# Estimates from a network trained on simulations for real and hypothetical materials (not calculations)

ML-r2SCAN+rVV10 gives Mg2Ga2Se (R-3m) an Im ε_inter at ħω = 0.5 eV of 1.88.
ML-r2SCAN+rVV10 predicts that La2Au (R-3m) has an Im ε_inter at ħω = 0.5 eV of 59.
ML-r2SCAN meta-GGA predicts that MgGaAl (P-3m1) has an Im ε_inter at ħω = 0.5 eV of 72.
ML-r2SCAN meta-GGA predicts that ZnCu3Au4 (Pmma) has an Im ε_inter at ħω = 0.5 eV of 87.